Estimates from a network trained on simulations for known or invented materials (not calculations).

Compound  Space group  Functional  Predicted band gap [eV]
Fe8Rh6Zn  P4/mmm  ML-r2SCAN  0.00
tetragonal Cu2SeS  P42  ML-r²SCAN+rVV10  0.00
cubic InZnCu6  Fm-3m  ML-r2SCAN  0.00
cubic TlKCs2Cl6  Fm-3m  ML-r²SCAN+rVV10  2.90